Compound, Symmetry, Case, Method, Remark, Result
amorphous Si54Mo25P21 oxide, -, -, ML-r2SCAN meta-GGA, a learned potential made the glass, static dielectric constant 5.68
SrCaMgAs2, Cmc21, -, ML-r2SCAN+rVV10, -, shear modulus 31.9 GPa
Ag2CuMgF6, P21/c, -, ML-r2SCAN+U, -, formation energy -2.22 eV per atom
SiIn3, R-3m, "In_Si + Si_In antisite pair, charge: 0", ML-r2SCAN meta-GGA, -, energy to exchange two nearby atoms 0.43 eV
K0.5Ag0.5NbO3/KTa0.75Nb0.25O3 on SrTiO3(001), -, -, an ML model of a dielectric-dependent hybrid+SOC, this method failed a lab check, hole barrier from the first layer into the second 0.66 eV
zinc monosulfide (ZnS), F-43m, S_Zn, ML-HSE06 hybrid DFT, further charges may be stable, transition level above valence band (+1/0) 0.73 eV
calcium orthosilicate (Ca2SiO4), Pc, (010) slab, ML-r2SCAN meta-GGA, -, ionization energy 5.36 eV
RbCaScS3, P21/m, -, ML-r2SCAN meta-GGA, -, mean lattice thermal conductivity with one isotope of each element at 300 K by the Boltzmann equation in r2SCAN 2.44 W/(m K)
AlPd3Sb8, P2/m, -, ML-DFT (PBEsol), -, phonon-limited resistivity at 300 K 27.8 μΩ cm
ordered Ba0.5Ca2.5As2, P-3m1, V_Ba, ML-r2SCAN with HSE06 band edges, further charges may be stable, transition level above valence band (0/-1) 0.06 eV
"In–Te–O glass (21.4 at.% In, 15.5 at.% Te and 63.1 at.% O)", -, -, ML-r2SCAN+rVV10, a learned potential made the glass, formation energy -1.56 eV/atom
YbCu6In6, Immm, (110) surface, ML-r2SCAN meta-GGA, -, surface energy 1.04 J/m²
Cu2MgSi4O12, P2, -, ML-r2SCAN meta-GGA, -, hole mass 7.3 m_e
monolayer ZrNCl contacted by Pt3Sn(111), -, -, ML-r2SCAN+rVV10, -, unrelaxed work of separation 0.32 J/m²
monolayer TiS3 contacted by Cd(10-10), -, -, ML-r2SCAN+rVV10 with HSE06 band edges, this method failed a lab check, electron barrier 0.17 eV
Ca2Hf3O8, C2/m, -, ML-r2SCAN0, without LO-TO splitting, highest zone-center phonon 691 cm⁻¹
BaAgYTe2Se, Cmcm, -, ML-r2SCAN+rVV10, -, electron effective mass 0.54 electron masses
TiTaSiB glass (atomic ratio Ti:Ta:Si:B = 59:23:10:8), -, -, ML-r2SCAN meta-GGA, a learned potential made the glass, formation energy -0.13 eV/atom
hexagonal ZnO(11-20) grown on orthorhombic Zn2SnO4(001) [spinel (100)], -, -, ML-r2SCAN+rVV10 with HSE06 band edges, -, valence offset (film less substrate) 0.15 eV
Ca7InCu16Si8Te32, I-42m, -, ML-r2SCAN meta-GGA, -, bulk modulus 44.0 GPa
Cu2InSbO6, P21/c, -, ML-r2SCAN meta-GGA, without LO-TO splitting, highest zone-center phonon 707 cm⁻¹
(201) Ti2W5N8 surface, Cmmm, -, ML-r2SCAN meta-GGA, -, surface energy 1.97 J/m²
trigonal HfS2(0001) grown on orthorhombic Ca2SnO4(010), -, -, ML-r2SCAN+rVV10 with HSE06 band edges, -, valence offset (film less substrate) 0.22 eV
GeAsTe glass (atomic ratio Ge:As:Te = 22:12:66), -, -, an ML model of a learned potential, -, density 5.28 g/cm³